Surrogate-model predictions

{"formula": "Mo3B2(201)/LaS(100) interface", "xc": "surrogate r2SCAN+rVV10", "separation work [J/m^2]": 1.9}
{"formula": "TiH2(101)/Na2Se(111) interface", "xc": "surrogate r2SCAN+rVV10", "remark": "this method failed a lab check: work of separation", "separation work [J/m^2]": 0.32}
{"formula": "ScAl3(111)/TaO2(100) interface", "xc": "surrogate r2SCAN+rVV10", "separation work [J/m^2]": 1.78}
{"formula": "P-6m2 LiPd(10-10) on P-62m SrAs(10-10)", "xc": "surrogate r2SCAN+rVV10", "remark": "this method failed a lab check: work of separation", "separation work [J/m^2]": 1.97}
{"formula": "hexagonal CuAlO2(11-20)/Sr2NI(10-14) interface", "xc": "surrogate r2SCAN+rVV10", "separation work [J/m^2]": 0.97}
{"formula": "PbS(111)/hexagonal BN(0001) interface", "xc": "surrogate r2SCAN+rVV10", "separation work [J/m^2]": 0.23}
{"formula": "hexagonal La(0001)/IrSi(010) interface", "xc": "surrogate r2SCAN+rVV10", "separation work [J/m^2]": 3.72}
{"formula": "Ti5Al2C3(0001)/BeAl2O4(101) interface", "xc": "surrogate r2SCAN+rVV10", "remark": "this method failed a lab check: work of separation", "separation work [J/m^2]": 2.33}
{"formula": "CrSb(10-10)/Ru(10-10) interface", "xc": "surrogate r2SCAN+rVV10", "separation work [J/m^2]": 3.66}
{"formula": "HfMo2(111)/Ti(10-11) interface", "xc": "surrogate r2SCAN+rVV10", "separation work [J/m^2]": 5.64}
{"formula": "TbZn(100)/TaO2(100) interface", "xc": "surrogate r2SCAN+rVV10", "separation work [J/m^2]": 2.65}
{"formula": "Sn(110)/rhombohedral MoS2(0001) interface", "xc": "surrogate r2SCAN+rVV10", "remark": "this method failed a lab check: work of separation", "separation work [J/m^2]": 0.38}
{"formula": "TiSi2(111) (Fddd)/Zr5Al3C(10-10) interface", "xc": "surrogate r2SCAN+rVV10", "separation work [J/m^2]": 2.9}
{"formula": "V3Si(111)/TmIn3(111) interface", "xc": "surrogate r2SCAN+rVV10", "separation work [J/m^2]": 3.1}
{"formula": "Rh(001) in contact with baddeleyite-structured ZrO2(−111)", "xc": "surrogate r2SCAN+rVV10", "remark": "this method failed a lab check: a work of adhesion's change between two substrates", "ideal work of separation (W_sep) [J/m^2]": 1.64}
{"formula": "Ti3AlN(110)/In(001) interface", "xc": "surrogate r2SCAN+rVV10", "separation work [J/m^2]": 2.92}